According to ML-DFT (r2SCAN), CaCl₂ (Fm3̄m) has a static dielectric constant of 8. At the ML-DFT (r2SCAN) level, the (112) face of YCoNiGe₂ (I4̄m2) shows a γ_surf of 1.4 J m⁻². According to ML-hybrid DFT (HSE06), CeHfGe₂O₈ (I4̄m2) has an ε_∞ of 4.3. At the ML-r2SCAN+rVV10 with HSE06 band edges level, the PbS(100)/Sr₃P₂O₈(0001) heterojunction shows a valence band discontinuity ΔE_v (positive if higher in PbS) of 2.4 eV. At the ML-r2SCAN with HSE06's shift level, amorphous 20La₂O₃-17.9Y₂O₃-31.7HfO₂-30.3TiO₂ (mol%) (remark: a learned potential made the glass; this method failed a lab check) shows a predicted Tauc bandgap E_g of 4.6 eV. At the ML-DFT (r2SCAN) level, the (20-21) surface of Mg2Ir3Zn (P63/mmc) shows a workfunction of 4.3 eV. According to ML-DFT (r2SCAN), Y5Cr6W4 (P-6m2) has a plasma energy ħω_p of 1.9 eV. At the ML-TASK level, LiBe₃AlC₂H₂ (P6₃mc) shows a predicted bandgap energy of 2.3 eV. According to ML-DFT (r2SCAN), amorphous SiO2/HfO2 with an oxide layer of 50% Al and 50% Sn (remark: a learned potential made the glass; this method failed a lab check; the HfO2 is largely crystalline) has a change in threshold voltage of 0.05 V. According to ML-DFT (r2SCAN), the (112̄) face of Ca₁₃Al₁₄ (C2/m) has a γ_surf of 0.8 J m⁻². According to ML-DFT (r2SCAN), L12 NbRh₃ has an average linear thermal expansivity at T = 300 K of 8 ×10⁻⁶ K⁻¹. According to ML-r2SCAN+rVV10, BaCa₁₃B₃Au₃N₇ (P2₁/m) has a predicted bandgap energy of 0.0 eV.